ML estimates for real and hypothetical materials (not simulated directly).

ML-r2SCAN meta-GGA predicts that Pt7 Ti1 (I4/mmm) has a plasma frequency ωp of 4.48 eV.